Machine-learning estimates, not calculations

{"compound": "monoclinic Gd3BiO3(100) grown on tetragonal BaWO4(001)", "method": "surrogate r²SCAN+rVV10", "work of separation [J/m²]": 0.84}
{"compound": "cubic TiN(100) grown on face-centered cubic Ag(110)", "method": "surrogate r²SCAN+rVV10", "work of separation [J/m²]": 1.28}
{"compound": "tetragonal Y2BiO2(103) grown on orthorhombic Ta5B6(111)", "method": "surrogate r²SCAN+rVV10", "work of separation [J/m²]": 2.28}
{"compound": "bcc Mo(110) grown on tetragonal TlInSe2(100)", "method": "surrogate r²SCAN+rVV10", "remark": "this method failed a lab check: work of separation", "work of separation [J/m²]": 2.06}
{"compound": "R-3c InF3(0001) on P42/mnm MnF2(101)", "method": "surrogate r²SCAN+rVV10", "work of separation [J/m²]": 0.57}
{"compound": "Im-3m W(100) on R-3m NaErS2(10-14)", "method": "surrogate r²SCAN+rVV10", "remark": "this method failed a lab check: work of separation", "work of separation [J/m²]": 1.66}
{"compound": "Fm-3m Pt(100) on P6/mmm YbSi2(11-21)", "method": "surrogate r²SCAN+rVV10", "work of separation [J/m²]": 4.91}
{"compound": "trigonal AgScSe2(0001) grown on cubic InSb(100)", "method": "surrogate r²SCAN+rVV10", "work of separation [J/m²]": 1.13}
{"compound": "hexagonal SrAg5(0001) grown on trigonal Sc2C(0001)", "method": "surrogate r²SCAN+rVV10", "work of separation [J/m²]": 2.53}
{"compound": "trigonal SiO2(10-10) grown on cubic SrMnO3(111)", "method": "surrogate r²SCAN+rVV10", "work of separation [J/m²]": 3.11}
{"compound": "Fm-3m LiF(100) on Immm CsS(010)", "method": "surrogate r²SCAN+rVV10", "work of separation [J/m²]": 0.17}
{"compound": "cubic RbAu(110) grown on cubic BaO(100)", "method": "surrogate r²SCAN+rVV10", "work of separation [J/m²]": 0.45}